Machine-learning estimates, not calculations

ML-estimated HSE06 gives Li on Hf's site next to Y on Hf's site in HfO2 (Pca21) a binding energy for Li_Hf[-3] + Y_Hf[-1] → (Li_Hf-Y_Hf)[-4] (> 0 is attractive) of -0.34 eV.
estimated HSE06 gives the S–Be complex (S_C–Be_i) in carbon (Fd-3m, cubic) a binding energy for S_C[+1] + Be_i[+1] → (S_C-Be_i)[+2] (> 0 is attractive) of 0.03 eV.
estimated HSE06 predicts that the F–O complex (F_C–O_C) in 4H-silicon carbide (remark: shallow levels aren't counted) has a transition level ε(0/+1) measured from the VBM of 2.64 eV.
ML-estimated HSE06 gives Si migration by the interstitial mechanism in YOF (R-3m) (rhombohedral, charge +4) a migration barrier of 2.04 eV.
surrogate HSE06 gives the P–vacancy complex (P_N–V_Si) in β-silicon nitride a binding energy for EF = Ev + Eg/2 (> 0 is attractive) of 3.66 eV.
ML-r2SCAN gives V_In-mediated Re_In diffusion in indium(III) phosphide (F-43m, cubic) (zinc-blende, charge state +1) a migration barrier of 2.24 eV.
ML-HSE06 predicts that Ga on Zr's site next to P on Zr's site in HfZrO4 (Pc) (an ordered alloy) has a binding energy for EF = Ev + Eg/2 (> 0 is attractive) of 0.61 eV.
ML-predicted HSE06 gives the vacancy–F complex (V_O–F_i) in monoclinic zirconium dioxide a binding energy for V_O[0] + F_i[-1] → (V_O-F_i)[-1] (> 0 is attractive) of 0.75 eV.